# Estimates from a network trained on simulations for known or invented materials

ML-r2SCAN run on film of V3Ir on CdSe(10-10) finished: interfacial energy σ = 1.3 J/m2
ML-r2SCAN run on MgIr2 on Ge(110) finished: interfacial energy σ = 0.3 J/m2
ML-r2SCAN run on film of Gd3Si5 on 3C-SiC(001) finished: interfacial energy σ = 1.9 J/m2
ML-r2SCAN run on film of HfGa3 on Si(001) finished: interfacial energy σ = 1.1 J/m2
ML-r2SCAN run on film of VCoSi on InP(110) finished: interfacial energy σ = 1.6 J/m2
ML-r2SCAN run on MoB on CdZnTe2(001) finished: interfacial energy σ = 1.9 J/m2
ML-r2SCAN run on NiGa on 4H-SiC(0001) finished: interfacial energy σ = 1.6 J/m2
ML-r2SCAN run on film of RhGa on O-terminated diamond(001) finished: interfacial energy σ = -1.6 J/m2
ML-r2SCAN run on film of Ca5Au2 on SiGe(001) finished: interfacial energy σ = -0.3 J/m2
ML-r2SCAN run on film of ErSb on AlN(000-1) finished: interfacial energy σ = 1.6 J/m2
ML-r2SCAN run on Os on AlN(10-10) finished: interfacial energy σ = 3.8 J/m2
ML-r2SCAN run on film of Mg5Ga2 on CdSe(10-10) finished: interfacial energy σ = -0.7 J/m2
ML-r2SCAN run on film of Nb5Te4 on CdSe(10-10) finished: interfacial energy σ = 0.2 J/m2
ML-r2SCAN run on film of Ti2AlC on AlN(000-1) finished: interfacial energy σ = 0.0 J/m2
ML-r2SCAN run on film of HfC on β-Ga2O3(-201) finished: interfacial energy σ = -2.5 J/m2
ML-r2SCAN run on Nb3Se4 on BeTe(110) finished: interfacial energy σ = 0.7 J/m2